zinc oxide (0001) with a molybdenum phosphide overlayer / ML-r²SCAN / interface energy: 0.93 J/m²